Properties predicted by machine learning for possibly hypothetical materials (not calculations)

Hydrogen in an interstitial position (H(i)) in Cs2CdGeSe4 (I-42m) was studied in an ML model of the study of a defect (r2SCAN+rVV10, against HSE06's band edges) (remark: further charges may be stable), where its E_form (mid-gap Fermi level, growth conditions favoring the defect) equals 1.62 eV.
Within ML-LDA, LiLaScNbO6 (Pc) is found to have an electronic part of the relative permittivity (ε_el) of 4.77.